Machine-learning estimates, not calculations

[ML-predicted r²SCAN+rVV10] cubic Pd16S7(110)/orthorhombic Ru2Si(010): work of separation = 3.22 J/m²
[ML-predicted r²SCAN+rVV10] cubic Ca(110)/tetragonal TiH2(112): work of separation = 1.26 J/m²
[ML-predicted r²SCAN+rVV10] Fd-3m LiZn(111) on Im-3m K(100): work of separation = 0.46 J/m²
[ML-predicted r²SCAN+rVV10] rhombohedral Pt3Te4(0001)/CsCl-type ErMg(111): work of separation = 2.53 J/m²
[ML-predicted r²SCAN+rVV10] R-3m Tl2O(0001) on C2/m MgV2O6(001): work of separation = 0.29 J/m²
[ML-predicted r²SCAN+rVV10] hexagonal MoP(10-10)/hexagonal Nb3Te4(10-10): work of separation = 1.5 J/m²
[ML-predicted r²SCAN+rVV10] bct In(110)/face-centered cubic Pt(100): work of separation = 3.85 J/m²
[ML-predicted r²SCAN+rVV10] P213 CoSi(110) on P-3m1 Ag2F(10-10): work of separation = 1.91 J/m²
[ML-predicted r²SCAN+rVV10] cubic TiRu(100)/orthorhombic AlGaN2(110) [wurtzite (10-10)] (remark: this method failed a lab check: work of separation): work of separation = 2.85 J/m²
[ML-predicted r²SCAN+rVV10] Cu(111) on top of W-terminated W2B(001) (CuAl2 type) (remark: this method has passed no lab check, and failed one on pairs that react): work of separation = 4.38 J/m²
[ML-predicted r²SCAN+rVV10] B35 CoSn(10-10)/body-centered cubic Ta(110): work of separation = 3.81 J/m²
[ML-predicted r²SCAN+rVV10] orthorhombic TiSi(110)/cubic ScS(100): work of separation = 1.28 J/m²
[ML-predicted r²SCAN+rVV10] Ce(111) on top of CdF2(111) (fluorite type) (remark: this method failed a lab check: a work of adhesion's change between two substrates): work of separation = 2.83 J/m²
[ML-predicted r²SCAN+rVV10] CuPd(110) on top of BaO(001) (rock salt type) (remark: this method failed a lab check: a work of adhesion's change between two substrates): work of separation = 1.02 J/m²
[ML-predicted r²SCAN+rVV10] orthorhombic Cu2SnTe3(010)/pyrochlore-type La2Zr2O7(110) (remark: this method failed a lab check: work of separation): work of separation = 0.37 J/m²
[ML-predicted r²SCAN+rVV10] cubic ScPt(111)/InSe(0001) [P-6m2] (remark: this method failed a lab check: work of separation): work of separation = 0.94 J/m²
[ML-predicted r²SCAN+rVV10] α-Co2Si(100)/tetragonal Nb5Se4(110): work of separation = 2.55 J/m²
[ML-predicted r²SCAN+rVV10] hexagonal Re(10-10)/trigonal Ti6O(10-10): work of separation = 4.96 J/m²
[ML-predicted r²SCAN+rVV10] R-3m KPrO2(0001) on R-3m GeSb2Te4(0001): work of separation = 0.37 J/m²
[ML-predicted r²SCAN+rVV10] Pb(111) on top of TaB(111) (CrB type) (remark: this method has passed no lab check, and failed one on pairs that react): work of separation = 1.92 J/m²
[ML-predicted r²SCAN+rVV10] Tl(0001) on top of YSi(010) (CrB type) (remark: this method has passed no lab check, and failed one on pairs that react): work of separation = 1.3 J/m²
[ML-predicted r²SCAN+rVV10] Pa-3 PdSb2(111) on P-3m1 HfS2(0001) (remark: this method failed a lab check: work of separation): work of separation = 0.82 J/m²
[ML-predicted r²SCAN+rVV10] tetragonal Mo3B2(100)/cubic HoTe(100): work of separation = 2.61 J/m²
[ML-predicted r²SCAN+rVV10] tetragonal FeNi(100)/trigonal Ta2C(10-10): work of separation = 5.4 J/m²